Machine-learning estimates, not calculations

At the ML-predicted r²SCAN+rVV10 level, a film of Pd$_{3}$Sn(111) on MgAg(111) shows a work of separation of 2.44 J/m².